non-crystalline Si17Se60S23 by ML-r2SCAN with HSE06's shift (remark: a learned potential made the glass; this method failed a lab check) => predicted Tauc gap 1.8 eV
non-crystalline Al0.54Si0.46O0.92N0.54 by ML-r2SCAN with HSE06's shift (remark: a learned potential made the glass; this method failed a lab check) => predicted Tauc gap 5.2 eV
non-crystalline TeO0.478N1.015 by ML-r2SCAN with HSE06's shift (remark: a learned potential made the glass; this method failed a lab check) => predicted Tauc gap 2.2 eV
non-crystalline (B2O3)0.2(SiO2)0.387(Al2O3)0.133(MgO)0.28 by ML-r2SCAN with HSE06's shift (remark: a learned potential made the glass; this method failed a lab check) => predicted Tauc gap 6.6 eV
non-crystalline (La2O3)0.55(Al2O3)0.36(B2O3)0.09 by ML-r2SCAN with HSE06's shift (remark: a learned potential made the glass; this method failed a lab check) => predicted Tauc gap 5.6 eV
non-crystalline (SiO2)0.69(ZnO)0.19(ZrO2)0.12 by ML-r2SCAN with HSE06's shift (remark: a learned potential made the glass; this method failed a lab check) => predicted Tauc gap 5.7 eV
amorphous Sb89Ba11 oxide by ML-r2SCAN with HSE06's shift (remark: a learned potential made the glass; this method failed a lab check) => predicted Tauc gap 3.1 eV
non-crystalline (TiO2)0.341(TeO2)0.295(Bi2O3)0.136(PbO)0.227 by ML-r2SCAN with HSE06's shift (remark: a learned potential made the glass; this method failed a lab check) => predicted Tauc gap 3.5 eV
non-crystalline (TiO2)0.77(TeO2)0.23 by ML-r2SCAN with HSE06's shift (remark: a learned potential made the glass; this method failed a lab check) => predicted Tauc gap 3.7 eV
non-crystalline (SrO)0.436(P2O5)0.212(TeO2)0.352 by ML-r2SCAN with HSE06's shift (remark: a learned potential made the glass; this method failed a lab check) => predicted Tauc gap 4.3 eV
amorphous As85Zr15 oxide by ML-r2SCAN with HSE06's shift (remark: a learned potential made the glass; this method failed a lab check) => predicted Tauc gap 4.7 eV
non-crystalline (HfO2)0.578(BaO)0.311(Ta2O5)0.111 by ML-r2SCAN with HSE06's shift (remark: a learned potential made the glass; this method failed a lab check) => predicted Tauc gap 5.3 eV
amorphous Ge58Sb15Te27 by ML-r2SCAN with HSE06's shift (remark: a learned potential made the glass; this method failed a lab check) => predicted Tauc gap 0.3 eV
non-crystalline Zr0.47Mg0.34Hf0.19O1.492N0.112 by ML-r2SCAN with HSE06's shift (remark: a learned potential made the glass; this method failed a lab check) => predicted Tauc gap 4.4 eV
amorphous Al67Y33 oxynitride with 15% N by ML-r2SCAN with HSE06's shift (remark: a learned potential made the glass; this method failed a lab check) => predicted Tauc gap 4.7 eV
non-crystalline La0.81B0.19O1.327N0.115 by ML-r2SCAN with HSE06's shift (remark: a learned potential made the glass; this method failed a lab check) => predicted Tauc gap 3.9 eV